Surrogate-model predictions

ML-estimated r2SCAN+rVV10 predicts that rhombohedral RbErS2(0001)/cubic Li2S(111) has a work of separation of 0.25 J/m².
ML-estimated r2SCAN+rVV10 predicts that P4/mmm Ba2Nb5O9(001) on Fm-3m SnF3(100) (remark: this method failed a lab check: work of separation) has a work of separation of 2.4 J/m².
ML-estimated r2SCAN+rVV10 gives 413 MAX phase AlTi4N3(0001)/cubic ZrC(100) a work of separation of 3.73 J/m².
ML-estimated r2SCAN+rVV10 gives cubic TiRu(110)/hexagonal Ni3N(0001) a work of separation of 4.82 J/m².
ML-estimated r2SCAN+rVV10 gives Fm-3m Ir(100) on R-3m CuRhO2(01-12) (remark: this method failed a lab check: work of separation) a work of separation of 3.1 J/m².
ML-estimated r2SCAN+rVV10 predicts that orthorhombic BaPdS2(010)/rhombohedral KErTe2(10-11) has a work of separation of 0.45 J/m².
ML-estimated r2SCAN+rVV10 predicts that Pm-3m VTc(110) on Pmn21 Cu2MgSiSe4(010) (remark: this method failed a lab check: work of separation) has a work of separation of 1.78 J/m².
ML-estimated r2SCAN+rVV10 predicts that orthorhombic CuTe(001)/tetragonal Ag2BaGeS4(110) (remark: this method failed a lab check: work of separation) has a work of separation of 0.46 J/m².
ML-estimated r2SCAN+rVV10 predicts that orthorhombic ZrPtGe(001)/monoclinic Ta2O5(110) (remark: this method failed a lab check: work of separation) has a work of separation of 1.53 J/m².
ML-estimated r2SCAN+rVV10 predicts that Pnma ZrPtGe(100) on Pm-3m SrTiO3(100) (remark: this method failed a lab check: work of separation) has a work of separation of 3.25 J/m².
ML-estimated r2SCAN+rVV10 predicts that L21 Co2FeAl(111)/tetragonal BaS3(100) (remark: this method failed a lab check: work of separation) has a work of separation of 2.92 J/m².
ML-estimated r2SCAN+rVV10 gives Fm-3m ErAs(100) on Fm-3m Li2S(110) (remark: this method failed a lab check: work of separation) a work of separation of 0.63 J/m².
ML-estimated r2SCAN+rVV10 gives C15 MgCu2(111)/tetragonal CoPt(001) a work of separation of 3.53 J/m².
ML-estimated r2SCAN+rVV10 predicts that δ-NbN(100)/bcc Mo(110) has a work of separation of 3.7 J/m².
ML-estimated r2SCAN+rVV10 predicts that body-centered tetragonal In(001)/hexagonal Hf3Al3C5(0001) has a work of separation of 1.87 J/m².
ML-estimated r2SCAN+rVV10 gives cubic Ir(110)/hexagonal Ni3N(10-11) a work of separation of 4.97 J/m².
ML-estimated r2SCAN+rVV10 predicts that ZrO2(210) (polar orthorhombic hafnia type) covered by Sr(001) (remark: this method failed a lab check: a work of adhesion's change between two substrates) has a work of separation of 1.33 J/m².
ML-estimated r2SCAN+rVV10 predicts that cubic BeS(110)/cubic K2PtCl6(110) has a work of separation of 0.37 J/m².
ML-estimated r2SCAN+rVV10 gives cubic Cu3NbSe4(100)/orthorhombic SrHfO3(010) a work of separation of 1.06 J/m².
ML-estimated r2SCAN+rVV10 gives monoclinic Ni3Sn4(100)/orthorhombic V3B4(001) a work of separation of 3.98 J/m².
ML-estimated r2SCAN+rVV10 predicts that cubic ZrRu(111)/orthorhombic BiTi8O7(010) has a work of separation of 2.99 J/m².
ML-estimated r2SCAN+rVV10 gives cubic TmAu(110)/orthorhombic Co2Si(101) a work of separation of 3.38 J/m².
ML-estimated r2SCAN+rVV10 gives cubic HfN(100)/TiSi2(010) (Fddd) a work of separation of 2.01 J/m².
ML-estimated r2SCAN+rVV10 predicts that I-42d SiO2(100) on Fm-3m HfO2(110) has a work of separation of 3.01 J/m².
ML-estimated r2SCAN+rVV10 predicts that cubic Si(110)/tetragonal Cu2HgGeS4(110) has a work of separation of 1.9 J/m².
ML-estimated r2SCAN+rVV10 predicts that anti-Ruddlesden-Popper Ca4P2O(001)/cubic NaF(100) has a work of separation of 0.63 J/m².
ML-estimated r2SCAN+rVV10 gives hexagonal CaIn2P2(0001)/β-PbF2(111) a work of separation of 0.48 J/m².
ML-estimated r2SCAN+rVV10 gives tetragonal CoPt(101)/α-B6O(0001) (remark: this method failed a lab check: work of separation) a work of separation of 3.72 J/m².
ML-estimated r2SCAN+rVV10 predicts that Fe(110) on YB2(10−11) (aluminium diboride structure) (remark: this method has passed no lab check, and failed one on pairs that react) has a work of separation of 3.83 J/m².
ML-estimated r2SCAN+rVV10 gives P-6m2 MoC(10-10) on Amm2 BaTiO3(010) (remark: this method failed a lab check: work of separation) a work of separation of 1.27 J/m².
ML-estimated r2SCAN+rVV10 gives Pnma YF3(101) on Pnma YCuS2(001) a work of separation of 0.41 J/m².
ML-estimated r2SCAN+rVV10 predicts that rock-salt ThP(100)/tetragonal AgAlS2(101) (remark: this method failed a lab check: work of separation) has a work of separation of 1.14 J/m².